These calculated values have been blurred a little, so none is exact

## β-gallium oxide (C2/m), Cl–F defect pair (ClO–FO)
approximate HSE06 results
binding energy (positive if they attract) (Fermi level at the conduction band's bottom): -0.32 eV

## diamond cubic silicon, In–Co defect pair (In_Si–Co_i)
approximate HSE06 results
binding energy (positive if they attract) (In_Si(-1) + Co_i(+1) → In_Si–Co_i(0)): 0.32 eV

## wurtzite GaN (P63mc), Fe on Ga's site next to P on N's site
approximate HSE06 results
binding energy (positive if they attract) (Fermi level at mid-gap): 0.06 eV

## hexagonal lanthanum oxide, Al–Hf defect pair (AlLa–HfLa)
approximate HSE06 results
remark: a level of Hf_La(0) may be missing
binding energy (positive if they attract) (between neutral defects): 0.27 eV

## zincite (zinc oxide), Na–S defect pair (NaZn–SO)
approximate HSE06 results
remark: a level of Na_Zn may be missing
binding energy (positive if they attract) (Na_Zn(-1) + S_O(0) → Na_Zn–S_O(-1)): -0.24 eV

## monoclinic zirconia, Ge–N defect pair (GeZr–NO)
approximate HSE06 results
remark: the host may rearrange around N_O(+3)
binding energy (positive if they attract) (Ge_Zr(0) + N_O(+3) → Ge_Zr–N_O(+3)): 2.42 eV

## IGZO (InGaZnO4) (P2/m), Sn–Zn defect pair (SnIn–ZnGa), ordered alloy structure
approximate HSE06 results
binding energy (positive if they attract) (Fermi level at the conduction band's bottom): 0.74 eV

## diamond-cubic Ge (Fd-3m), In on Ge's site next to In on Ge's site
approximate HSE06 results
binding energy (positive if they attract) (In_Ge(-1) + In_Ge(-1) + 2 h⁺ → In_Ge–In_Ge(0)): 0.12 eV

## alpha-Al2O3 (R-3c), Ti on Al's site next to Zr on Al's site
approximate HSE06 results
binding energy (positive if they attract) (Fermi level at the valence band's top): 0.01 eV

## rutile germanium dioxide, Ga–H defect pair (Ga_Ge–H_i)
approximate HSE06 results
binding energy (positive if they attract) (Fermi level at mid-gap): 0.49 eV

## zinc-blende aluminum arsenide, O–vacancy defect pair (OAs–VAs)
approximate HSE06 results
remark: the host may rearrange around O_As–v_As(0); O_As–v_As can rearrange into a lower defect
binding energy (positive if they attract) (between neutral defects): 1.67 eV

## zinc-blende ZnS, Cl–vacancy defect pair (ClS–VS)
approximate HSE06 results
remark: the host may rearrange around Cl_S–v_S(-1)
binding energy (positive if they attract) (Fermi level at the conduction band's bottom): 0.97 eV

## zinc-blende gallium phosphide, N–vacancy defect pair (NP–VGa)
approximate HSE06 results
remark: N_P–v_Ga can rearrange into a lower defect; v_Ga can rearrange into a lower defect
binding energy (positive if they attract) (N_P(0) + v_Ga(-1) → N_P–v_Ga(-1)): 0.63 eV

## B1 magnesium oxide, Na–Na defect pair (NaMg–NaMg)
approximate HSE06 results
binding energy (positive if they attract) (Na_Mg(-1) + Na_Mg(-1) → Na_Mg–Na_Mg(-2)): -0.22 eV

## w-aluminum nitride, Sc–vacancy defect pair (ScAl–VN)
approximate HSE06 results
binding energy (positive if they attract) (Sc_Al(0) + v_N(-2) → Sc_Al–v_N(-2)): 1.84 eV

## 4H-SiC (P63mc), C on Si's site next to F on C's site
approximate HSE06 results
binding energy (positive if they attract) (C_Si(0) + F_C(+3) → C_Si–F_C(+3)): 1.86 eV

## monoclinic hafnium oxide, In–H defect pair (In_Hf–H_i)
approximate HSE06 results
binding energy (positive if they attract) (In_Hf(0) + H_i(+1) → In_Hf–H_i(+1)): 0.1 eV

## zinc-blende GaSb (F-43m), Ga on Sb's site next to Si on Sb's site
approximate HSE06 results
binding energy (positive if they attract) (Fermi level at the conduction band's bottom): -0.32 eV

## ordered Hf0.5Zr0.5O2 (Pc), W–H defect pair (W_Hf–H_i), ordered alloy structure
approximate HSE06 results
binding energy (positive if they attract) (Fermi level at the host's own trapped hole's level): -0.25 eV

## tetragonal strontium titanate, Na–vacancy defect pair (NaSr–VO)
approximate HSE06 results
remark: sensitive to the host's soft mode; the perfect host can distort, which the reference lacks
binding energy (positive if they attract) (Na_Sr(-1) + v_O(+2) → Na_Sr–v_O(+1)): -0.42 eV

## zinc-blende Si0.5Ge0.5 (F-43m), P–P defect pair (PGe–PGe), ordered alloy structure
approximate HSE06 results
remark: P_Ge–P_Ge can rearrange into a lower defect
binding energy (positive if they attract) (P_Ge(+1) + P_Ge(+1) → P_Ge–P_Ge(+2)): -0.3 eV

## α-quartz silica (P3221), B–Na defect pair (B_Si–Na_i)
approximate HSE06 results
binding energy (positive if they attract) (between neutral defects): 7.35 eV

## zinc-blende ZnSe (F-43m), Cl–Cl defect pair (ClSe–ClSe)
approximate HSE06 results
binding energy (positive if they attract) (Fermi level at the valence band's top): 0.01 eV

## beta-silicon nitride, P–O defect pair (P_Si–O_i)
approximate HSE06 results
remark: the host may rearrange around P_Si–O_i(-3); some electrons of P_Si(-3) may be the host's own; the host may rearrange around O_i(-2)
binding energy (positive if they attract) (Fermi level at the conduction band's bottom): -1.47 eV

## zinc-blende GaAs (F-43m), As on Ga's site next to a vacancy of Ga
approximate HSE06 results
remark: As_Ga–v_Ga(+1) can rearrange into a lower defect; As_Ga–v_Ga can rearrange into a lower defect; v_Ga can rearrange into a lower defect
binding energy (positive if they attract) (As_Ga(+2) + v_Ga(-1) → As_Ga–v_Ga(+1)): 0.59 eV